ML estimates for possibly hypothetical materials (not first-principles results).

- Zn2GeSe3 in #44: ML-r²SCAN, quasi-harmonic to first order direction-averaged linear expansion coefficient α_L(300 K) computed with the r2SCAN functional 9.5 ppm/K
- amorphous 82.4SiO2-17.6Sc2O3 (mol%): ML-HSE06 hybrid DFT (remark: a learned potential made the glass) predicted band gap (tail states included) 5.64 eV
- InAu11Ca in #12: ML-r2SCAN meta-GGA formation energy -0.23 eV/atom
- hexagonal PtSn (10-11)/trigonal La2O2S (0001) contact: ML-r²SCAN+rVV10 with HSE06 band edges (remark: this method failed a lab check) electron injection barrier 1.82 eV
- Ba9Sr3Sn4S4O12 in Cmme, Sr migration by the vacancy mechanism, charge: 2, path: the easiest: ML-HSE06 on a learned potential's paths migration barrier 1.69 eV
- 4H-SiC with an a-InO0.6N0.6 overlayer: ML-r²SCAN with hybrid band edges (remark: a learned potential made the glass; this method failed a lab check) CBO (barrier for electrons) -1.85 eV
- Ag with O in solid solution (550 K): ML-r2SCAN meta-GGA ΔG_seg at grain boundaries -0.37 eV
- GaSb0.6875As0.3125/GaSb heterojunction, strained to ZnS0.0625Te0.9375 (001): ML-HSE06+SOC (remark: this method failed a lab check) valence band offset (GaAs0.3125Sb0.6875 relative to GaSb) -0.17 eV
- MgPd5Se2(001) in #139: ML-r²SCAN+rVV10 work function Φ 5.08 eV
- CrSi/AlGaAs2 (001): ML-r2SCAN meta-GGA γ_int 1.88 J/m^2
- C24H26N4O14 in P-1: ML-r²SCAN+rVV10 shear modulus μ 7.8 GPa
- Ho2CrO2S4 in P21/c, (11-2) surface: ML-r2SCAN meta-GGA γ_surf 0.61 J/m^2
- rhombohedral Sr2NI (10-11) on top of cubic Si (100), coincidence cell 2: ML-r²SCAN+rVV10 with HSE06 band edges valence band offset (Sr2NI relative to Si) -0.38 eV
- TaC (100)/1L-PbI2 junction: ML-r²SCAN+rVV10 rigid work of separation 0.36 J/m^2
- amorphous Te73Si20La7 oxide: ML-r²SCAN+rVV10 (remark: a learned potential made the glass) Young's modulus 48.5 GPa
- Os(0001) on CdF2(111) (fluorite structure): ML-r²SCAN+rVV10 (remark: this method failed a lab check) ideal work of separation 0.97 J/m^2